Surrogate-model predictions

ML-r²SCAN+rVV10 gives Zr5Al3C(0001)/hexagonal MoS2(0001) (remark: this method failed a lab check: work of separation) an interfacial work of separation of 1.4 J/m2.
ML-r²SCAN+rVV10 predicts that SrMg2N2(10-11)/GaF3(01-12) has an interfacial work of separation of 0.8 J/m2.